# Approximate values from a learned model for real and hypothetical materials

Cd15Te4S8O3 in P-1 | ML-r²SCAN | ΔEf: -0.75 eV atom⁻¹
LaZn contact on AlGaN₂(000-1) | ML-r²SCAN | γ_int: 0.10 J/m^2
melt-quenched amorphous Te-Si-Sb (22 at.% Si and 14 at.% Sb, balance Te) | ML-r2SCAN+rVV10 (remark: a learned potential made the glass) | elastic modulus (E): 17.6 GPa
GaHf₃N₂ in P6₃/mmc | ML-r2SCAN+rVV10 | bulk elastic modulus: 199 GPa
BiOCl monolayer on an Os(10-10) electrode | ML-r2SCAN+rVV10 | unrelaxed W_sep: 0.63 J/m^2
K₃Ca₂F₇ in I4/mmm, point defect K(Ca) | ML-r2SCAN with HSE06 band edges (remark: further charges may be stable) | (0/-) charge transition level above the VBM: 2.57 eV
Y₂Sc₂Sn₃ in C2/m | ML-r²SCAN | ΔEf: -0.75 eV atom⁻¹
Ag₂ZnSiSe₄ in Pc, point defect V(Se)⁰, selenium-rich environment | ML-r2SCANh | E_f: 2.34 eV